{"formula": "intermetallic In3Nb", "sg": "P63/mmc, hexagonal", "case": "(10-12) surface", "xc": "ML-DFT-r2SCAN", "work function Φ [eV]": 4.14}
{"formula": "Cs12O3Te2", "sg": "Pm, monoclinic", "case": "(100) surface", "xc": "ML-RPBE", "ΔE_C (RPBE) [eV]": 3.99}
{"formula": "intermetallic Ca4Fe3Ga", "sg": "Pmm2, orthorhombic", "case": "(012) surface", "xc": "ML-DFT-r2SCAN", "NH3 adsorption energy using the regularized-restored SCAN (r²SCAN) functional [eV]": -0.78}
{"formula": "Sc in Cu at 650 K", "xc": "ML-DFT-r2SCAN", "GB segregation free energy [eV]": -0.81}
{"formula": "monolayer GaS on Mg(10-10)", "xc": "ML-r2SCAN+rVV10 with HSE06 band edges", "remark": "this method failed a lab check", "n-type Schottky barrier height [eV]": 0.35}
{"formula": "Ni3N", "sg": "P6322", "case": "(11-21) surface", "xc": "ML-RPBE", "ΔE_O (RPBE) [eV]": 0.05}
{"formula": "HgBa2O2Br2", "sg": "C2/m, monoclinic", "xc": "ML-DFT-r2SCAN", "electronic part of the relative permittivity (ε_el)": 3.62}
{"formula": "K2NaCrH6", "sg": "Fm-3m", "xc": "ML-DFT-HSE06", "electronic part of the relative permittivity (ε_el)": 2.91}